Estimates, from a fitted model

compound | ML-estimated melting temperature T_m [K]
CeGa = 1457
Cd5Rh = 869
Cl6Rb3Tb = 1073
Cs4HgBr6 [R-3c] = 757
Ga7Zn6Tl3Te12Se6 = 1082
EuSn [Pm-3m] = 1443
F4Se = 250
Mg2Na3 = 497